Rough figures, taken from calculations and perturbed at random

crystal; symmetry; system; functional; remark; result
silicon; -; interstitial Ti atoms [0], unpaired electrons: 2; approximate r2SCAN; -; migration barrier (in all three dimensions) 2 eV
SiGe; F-43m; migration of interstitial silver, ordered zinc-blende, charge +1; approximate r2SCAN; -; hopping barrier for long-range diffusion (in all three dimensions) 0.37 eV
BN; P63/mmc; interstitially diffusing Ag in charge state +1, hexagonal; approximate HSE06; -; migration barrier (within the (0 0 1) plane) 0.27 eV
HfSiO4; I41/amd; interstitial fluorine diffusion, zircon-type, charge +1; approximate r2SCAN; -; kinetic barrier to long-range diffusion (along [1 0 0]) 1.9 eV
zircon, ZrSiO4; -; Co_int carrying total charge +1, unpaired electrons: 2; approximate r2SCAN; By the program's test, r2SCAN's top is a crossing of two electronic states, and not a smooth saddle; hopping barrier for long-range diffusion (along [0 0 1]) 0.64 eV
wurtzite GaN; -; K atom at an interstitial site [+1]; approximate r2SCAN; -; migration energy (within the (0 0 1) plane) 0.83 eV
HfZrO4; Pc; interstitial chromium diffusion, ordered ferroelectric, charge +3, unpaired electrons: 3; approximate r2SCAN; -; migration enthalpy (along [1 0 0]) 3.37 eV
rock-salt TiN; -; Ru on Ti moving with a neighbouring V_Ti; approximate r2SCAN; The lowest form has the vacancy as far from the guest as the definition allows, so they may repel, and be kept together only by the definition; long-range migration barrier (in all three dimensions) 3.92 eV
GeO2; P42/mnm; In_i in charge state +3, rutile; approximate HSE06; In r2SCAN a form with the displaced host atom further from the guest, or the host further rearranged, lies up to 0.5 eV below the lowest compact form; migration enthalpy (along [0 0 1]) 0.99 eV
TiO2; -; mobile interstitial K, q = +1, rutile; approximate HSE06; -; hopping barrier for long-range diffusion (along [0 0 1]) 1.51 eV
NiSi2; -; B_int, fluorite-type; approximate r2SCAN; -; kinetic barrier to long-range diffusion (at least along [1 0 0]) 0.13 eV
WSe2; P63/mmc; interstitial S atom carrying total charge 0, bulk 2H; approximate r2SCAN; -; migration energy (within the (0 0 1) plane) 1.18 eV